Estimates, from a fitted model

Columns: ML-estimated formation enthalpy [eV/atom]; ML-estimated Debye temperature [K]
intermetallic Na3Ga2 -0.11, 250
CaPH3O5 -2.19, 450
intermetallic HfPd5 -0.58, 290
cesium potassium erbium chloride (Cs2KErCl6) -2.51, 170
Rb3PO4 -2.48, 250
PbTe0.97I0.03 -0.37, 170
Sb2Zn -0.12, 230
Ba3O4 -2.59, 260
HHg 0.18, 110
Ga2FeAl -0.24, 440
Dy2STe2 -1.83, 210
samarium tungsten oxide (Sm6WO12) (R-3) -3.53, 390
Pr2Cs3H6N5 -0.66, 220
intermetallic CuPb4 0.04, 120
Ca3YbAu2 -0.66, 170
intermetallic Fe3Cd (Pm-3m) 0.14, 320